# Learned estimates of DFT results for known or invented materials (not calculations)

Crystal; Method; Remark; Static k value
amorphous As49Ge34Si17; ML-r²SCAN; a learned potential made the glass; 17.5
amorphous Se74Si26; ML-r²SCAN; a learned potential made the glass; 5.95
amorphous Si0.55B0.45O1.4N0.25; ML-r²SCAN; a learned potential made the glass; 4.00
amorphous ZnO-In2O3-SnO2-SiO2 (molar ratio 73:12.4:11.2:3.4); ML-r²SCAN; a learned potential made the glass; 13.8
amorphous Si0.78Al0.18Y0.04O0.13N1.17; ML-r²SCAN; a learned potential made the glass; 9.3
amorphous Sb41Se30Te18Ge11; ML-r²SCAN; a learned potential made the glass; 33.3
amorphous Nb95Ge5 oxide; ML-r²SCAN; a learned potential made the glass; 23.0
amorphous Ga2O3-ZnO-SnO2-GeO2 (molar ratio 29.9:35.1:28.6:6.5); ML-r²SCAN; a learned potential made the glass; 12.7
amorphous Ge76Hf19O5 (2.220 g/cc); ML-r²SCAN; a learned potential made the glass; 21.5
amorphous Al2O3-ZnO-HfO2 (molar ratio 34.2:38.9:26.8); ML-r²SCAN; a learned potential made the glass; 11.9
amorphous In2O3-doped B2O3 (15 mol% In2O3); ML-r²SCAN; a learned potential made the glass; 5.31
amorphous Sn37Bi33Ga30; ML-r²SCAN; a learned potential made the glass; 29.1
amorphous La48W30Zr22 oxide; ML-r²SCAN; a learned potential made the glass; 19.4
amorphous Hf0.94Si0.06O0.92N0.72; ML-r²SCAN; a learned potential made the glass; 23.3
amorphous Sc2O3-Nb2O5-SiO2 (molar ratio 51.4:39:9.5); ML-r²SCAN; a learned potential made the glass; 21.4
amorphous Si74Hf14Al12 oxynitride with 16% N; ML-r²SCAN; a learned potential made the glass; 6.28
amorphous Si0.52La0.42Al0.06O1.3N0.31; ML-r²SCAN; a learned potential made the glass; 14.3
amorphous Al2O3-HfO2-SrO-ZrO2 (molar ratio 44.9:40.6:10.1:4.3); ML-r²SCAN; a learned potential made the glass; 12.1
amorphous B0.42C0.23N0.2H0.15 (3.148 g/cc); ML-r²SCAN; a learned potential made the glass; 9.8
amorphous Si92Co8 oxynitride with 77% N; ML-r²SCAN; a learned potential made the glass; 8.1
amorphous Ta2O5-ZrO2-SiO2 (molar ratio 38.9:33.3:27.8); ML-r²SCAN; a learned potential made the glass; 14.9
amorphous Se48Ge24S20Nb8; ML-r²SCAN; a learned potential made the glass; 8.5
amorphous Si0.46Mg0.28B0.14Ca0.12O1.42N0.07; ML-r²SCAN; a learned potential made the glass; 6.87
amorphous Ta44Bi36Ga20 oxide; ML-r²SCAN; a learned potential made the glass; 21.1